{"compound": "cobalt monoantimonide/amorphous hafnium oxide, interfacial oxygen 7 nm⁻²", "method": "ML-r²SCAN", "remark": "a learned potential made the glass; this method failed a lab check", "effective work function of the metal on the dielectric [eV]": 5.26}
{"compound": "Al3Tc on amorphous SiO2", "method": "ML-r²SCAN", "remark": "a learned potential made the glass; this method failed a lab check", "effective work function of the metal on the dielectric [eV]": 3.95}
{"compound": "Fe3Os/amorphous hafnium oxide, interfacial oxygen 2 nm⁻²", "method": "ML-r²SCAN", "remark": "a learned potential made the glass; this method failed a lab check", "effective work function of the metal on the dielectric [eV]": 4.52}
{"compound": "Ni3Pt/amorphous hafnium oxide, interfacial oxygen 7 nm⁻²", "method": "ML-r²SCAN", "remark": "a learned potential made the glass; this method failed a lab check", "effective work function of the metal on the dielectric [eV]": 5.75}
{"compound": "crystalline Ta3Ni/amorphous zirconia, interfacial oxygen 7 nm⁻²", "method": "ML-r²SCAN", "remark": "a learned potential made the glass; this method failed a lab check", "effective work function of the metal on the dielectric [eV]": 3.88}
{"compound": "Al3Mg/amorphous zirconia", "method": "ML-r²SCAN", "remark": "a learned potential made the glass; this method failed a lab check", "effective work function of the metal on the dielectric [eV]": 3.58}
{"compound": "crystalline WBaC2/amorphous hafnium oxide, interfacial oxygen 4.5 nm⁻²", "method": "ML-r²SCAN", "remark": "a learned potential made the glass; this method failed a lab check", "effective work function of the metal on the dielectric [eV]": 3.59}
{"compound": "Ni3W/amorphous alumina", "method": "ML-r²SCAN", "remark": "a learned potential made the glass; this method failed a lab check", "effective work function of the metal on the dielectric [eV]": 4.34}
{"compound": "largely disordered SrTi on amorphous ZrO2 with 2 O/nm² between them", "method": "ML-r²SCAN", "remark": "a learned potential made the glass; this method failed a lab check", "effective work function of the metal on the dielectric [eV]": 3.48}
{"compound": "RuHf/amorphous hafnium silicate", "method": "ML-r²SCAN", "remark": "a learned potential made the glass; this method failed a lab check", "effective work function of the metal on the dielectric [eV]": 4.09}
{"compound": "crystalline Os3Ru/amorphous alumina", "method": "ML-r²SCAN", "remark": "a learned potential made the glass; this method failed a lab check", "effective work function of the metal on the dielectric [eV]": 4.93}
{"compound": "crystalline rhodium/amorphous alumina, interfacial oxygen 2 nm⁻²", "method": "ML-r²SCAN", "remark": "a learned potential made the glass; this method failed a lab check", "effective work function of the metal on the dielectric [eV]": 5.45}
{"compound": "Fe3Sn on amorphous Al2O3 with 7 O/nm² between them", "method": "ML-r²SCAN", "remark": "a learned potential made the glass; this method failed a lab check", "effective work function of the metal on the dielectric [eV]": 5.32}
{"compound": "AuCd/amorphous silica", "method": "ML-r²SCAN", "remark": "a learned potential made the glass; this method failed a lab check", "effective work function of the metal on the dielectric [eV]": 3.98}
{"compound": "crystalline Ti3HfC4 on amorphous HfO2", "method": "ML-r²SCAN", "remark": "a learned potential made the glass; this method failed a lab check", "effective work function of the metal on the dielectric [eV]": 4.77}
{"compound": "Al3Cu/amorphous hafnium oxide", "method": "ML-r²SCAN", "remark": "a learned potential made the glass; this method failed a lab check", "effective work function of the metal on the dielectric [eV]": 3.44}
{"compound": "crystalline RhW/amorphous silica", "method": "ML-r²SCAN", "remark": "a learned potential made the glass; this method failed a lab check", "effective work function of the metal on the dielectric [eV]": 4.53}
{"compound": "crystalline RhAg on amorphous HfO2 with 2 O/nm² between them", "method": "ML-r²SCAN", "remark": "a learned potential made the glass; this method failed a lab check", "effective work function of the metal on the dielectric [eV]": 5.24}
{"compound": "Ni3Ir/amorphous zirconia", "method": "ML-r²SCAN", "remark": "a learned potential made the glass; this method failed a lab check", "effective work function of the metal on the dielectric [eV]": 4.46}
{"compound": "crystalline TaIrN2/amorphous zirconia", "method": "ML-r²SCAN", "remark": "a learned potential made the glass; this method failed a lab check", "effective work function of the metal on the dielectric [eV]": 4.41}
{"compound": "PbPt/amorphous alumina", "method": "ML-r²SCAN", "remark": "a learned potential made the glass; this method failed a lab check", "effective work function of the metal on the dielectric [eV]": 4.16}
{"compound": "largely disordered Zn3Zr on amorphous HfSiO4 with 7 O/nm² between them", "method": "ML-r²SCAN", "remark": "a learned potential made the glass; this method failed a lab check", "effective work function of the metal on the dielectric [eV]": 4.39}
{"compound": "Be3Ga/amorphous zirconia", "method": "ML-r²SCAN", "remark": "a learned potential made the glass; this method failed a lab check", "effective work function of the metal on the dielectric [eV]": 3.67}
{"compound": "Mn3Au/amorphous zirconia", "method": "ML-r²SCAN", "remark": "a learned potential made the glass; this method failed a lab check", "effective work function of the metal on the dielectric [eV]": 4.33}
{"compound": "largely disordered Sr3Al/amorphous alumina", "method": "ML-r²SCAN", "remark": "a learned potential made the glass; this method failed a lab check", "effective work function of the metal on the dielectric [eV]": 3.14}
{"compound": "IrTl/amorphous hafnium silicate", "method": "ML-r²SCAN", "remark": "a learned potential made the glass; this method failed a lab check", "effective work function of the metal on the dielectric [eV]": 4.16}
{"compound": "BaHf/amorphous zirconia, interfacial oxygen 2 nm⁻²", "method": "ML-r²SCAN", "remark": "a learned potential made the glass; this method failed a lab check", "effective work function of the metal on the dielectric [eV]": 3.47}
{"compound": "CaRu/amorphous silica", "method": "ML-r²SCAN", "remark": "a learned potential made the glass; this method failed a lab check", "effective work function of the metal on the dielectric [eV]": 3.01}
{"compound": "crystalline vanadium carbide/amorphous zirconia, interfacial oxygen 4.5 nm⁻²", "method": "ML-r²SCAN", "remark": "a learned potential made the glass; this method failed a lab check", "effective work function of the metal on the dielectric [eV]": 3.86}
{"compound": "crystalline W3MoN4/amorphous hafnium silicate, interfacial oxygen 2 nm⁻²", "method": "ML-r²SCAN", "remark": "a learned potential made the glass; this method failed a lab check", "effective work function of the metal on the dielectric [eV]": 4.91}
{"compound": "Sb3Pd/amorphous alumina", "method": "ML-r²SCAN", "remark": "a learned potential made the glass; this method failed a lab check", "effective work function of the metal on the dielectric [eV]": 4.69}
{"compound": "Cu3W/amorphous hafnium oxide, interfacial oxygen 2 nm⁻²", "method": "ML-r²SCAN", "remark": "a learned potential made the glass; this method failed a lab check", "effective work function of the metal on the dielectric [eV]": 4.40}